Estimates for ideal, clean interfaces

a film of AgMg(110) on Si-ended La2SiO5(010) was studied in ML-r2SCAN+rVV10 (remark: this method failed a lab check: a work of adhesion's change between two substrates), where its work of separation equals 0.83 J/m².

Within ML-r2SCAN+rVV10, F-43m TaRuSb(100) on Pa-3 MgSe2(110) is found to have a work of separation of 2.15 J/m².

I41/a CaZnF4(112) on Pmn21 Ag3AsS4(010) was studied in ML-r2SCAN+rVV10, where its work of separation equals 0.49 J/m².

Within ML-r2SCAN+rVV10, Fm-3m SrSe(100) on Pa-3 RuTe2(100) is found to have a work of separation of 0.46 J/m².

Within ML-r2SCAN+rVV10, I4/mmm WSi2(101) on P6_3/mmc WB2(0001) is found to have a work of separation of 4.79 J/m².

Fm-3m Co2MnSi(111) on Pbcn W2C(101) was studied in ML-r2SCAN+rVV10, where its work of separation equals 4.96 J/m².

Within ML-r2SCAN+rVV10, I4/mcm CoSn2(100) on C2/m CoGe(001) is found to have a work of separation of 2.36 J/m².

Pnma SrRuO3(010) on Pm-3n Mo3Ge(100) was studied in ML-r2SCAN+rVV10, where its work of separation equals 3.81 J/m².

Within ML-r2SCAN+rVV10, P4/mmm TiAlN2(001) [rock salt (100)] on Ima2 Ba2In2O5(100) (remark: this method failed a lab check: work of separation) is found to have a work of separation of 2.57 J/m².

Within ML-r2SCAN+rVV10, C2/m Nb6C5(11-1) on Im-3m Ta(110) is found to have a work of separation of 4.45 J/m².

Within ML-r2SCAN+rVV10, P2_1/c Pt5Se4(001) on Pnma Sb2S3(100) (remark: this method failed a lab check: work of separation) is found to have a work of separation of 0.45 J/m².

Within ML-r2SCAN+rVV10, a film of Sc(0001) on V2C(110) (remark: this method has passed no lab check, and failed one on pairs that react) is found to have a work of separation of 3.61 J/m².